These calculated values have been blurred a little, so none is exact.

[approximate DFT-r2SCAN] The upper bound on the migration barrier (in all three dimensions) for Ga migration by the interstitial mechanism in Al2O3 (C2/m, θ-phase, charge +1) is about 2.37 eV.
Approximate DFT-r2SCAN upper bound on the migration barrier (in all three dimensions) for V_Be-mediated Cu_Be diffusion in BeO (P6_3mc, wurtzite, doubly negative, unpaired electrons: 1): 1.79 eV.
In the approximate DFT-r2SCAN description of Si migration by the interstitial mechanism in TiO2 (P42/mnm, rutile, charge +4), the upper bound on the migration barrier (in all three dimensions) is 1.71 eV.
Approximate DFT-r2SCAN puts the upper bound on the migration barrier (in all three dimensions) for migration of the Ti interstitial in ZrSiO4 (I4_1/amd, zircon-type, net charge +4) (remark: In r2SCAN a form with the displaced host atom further from the guest, or the host further rearranged, lies up to 0.6 eV below the lowest compact form) at 1.4 eV.
What does approximate DFT-r2SCAN give for the upper bound on the migration barrier (in all three dimensions) of migration of the Pt interstitial in GaN (net charge 0)? 1.90 eV.
Here the upper bound on the migration barrier (in all three dimensions) for V_La-mediated Sc_La diffusion in La2O3 (P-3m1, hexagonal, triply negative) is given by approximate DFT-r2SCAN as 2.0 eV.
For reference, the approximate DFT-r2SCAN upper bound on the migration barrier (in all three dimensions) for migration of the Co interstitial in Al2O3 (C2/m, θ-phase, net charge 0, unpaired electrons: 1) is 2.34 eV.
Here the upper bound on the migration barrier (in all three dimensions) for migration of the Hf interstitial in Al2O3 (C2/m, θ-phase, net charge +4) (remark: The lowest form distorts the whole of the smaller supercell, so paths through it had only the larger one's lighter search; In r2SCAN a form with the displaced host atom further from the guest, or the host further rearranged, lies up to 0.3 eV below the lowest compact form) is given by approximate DFT-r2SCAN as about 3.17 eV.
Approximate DFT-r2SCAN | migration of the Zr interstitial in YOF (R-3m, rhombohedral, net charge +4) (remark: In r2SCAN the search met a form with two or more host atoms on other elements' sites, 3.4 eV under the path's top; The lowest form's or the saddle's largest moves, in the smaller cell and then in HSE06, add up to over 0.8 Å, so HSE06's value is less sure) | upper bound on the migration barrier (in all three dimensions) | 4.9 eV
With exchange and correlation described by approximate DFT-r2SCAN, the upper bound on the migration barrier (within the (1 0 0) plane) for Sn migration by the interstitial mechanism in Al2O3 (C2/m, θ-phase, charge +4) (remark: r2SCAN's barrier changed by +0.51 eV from the smaller supercell to the larger, so it may not be converged in the cell's size; In r2SCAN a form with the displaced host atom further from the guest, or the host further rearranged, lies up to 0.4 eV below the lowest compact form; The r2SCAN search in 100 sites also met a path whose top is at only about 1.6 eV) is about 2.16 eV.
